Estimates, from a fitted model

Columns: ML-estimated bulk modulus [GPa]; ML-estimated melting point [kelvins]
Ni₂InLu = 115 1556
Ag2PdBr6 = 23.6 572
PbNb₂N = 164 1792
TaB12 = 254 2279
Nb₃Fe₇ = 214 1788
CsCaF₃₃I₃Sb₃ = 13.1 413
Y5Re3C8 = 172 2443
Os₂CeP₂ = 142 2022
Mn₂.₄₃Fe₀.₄₇Ca₀.₁₂Al₁.₉₈Ge₀.₀₅Si₂.₉₅O₁₂ = 179 1685
Pd0.9542Tb0.0458 = 180 1821
Mg3H2Te2O10 (P43212) = 102 1353
Li3VS4 = 23.3 1012
Ga₂Mo₃N = 221 1599
V₃F₁₃ = 17.1 506
Co₂YO₅ = 168 1716
B₁.₉Zn₀.₁Mo₃N = 324 2255
LaSeCoO = 75 1723
Zr₂Ge₃ = 124 1828
BaGaSb = 36.3 1218
Rh₂AlLu = 174 2091
Ba₂NaSi₈Cr₅O₂₄ = 106 1742
Rh₄GdNaS₈ = 97 1504
Fe₃Cl₁.₀₆F₀.₀₄ = 77 1192
K2Zr2Mo2O11 = 52 1459